Machine-learning estimates, not calculations

Compound  Functional  Remark  Work of separation [J/m2]
film of cubic SmRh(110) on cubic Na$_2$O(111)  ML-estimated r²SCAN+rVV10  this method failed a lab check: work of separation  1.07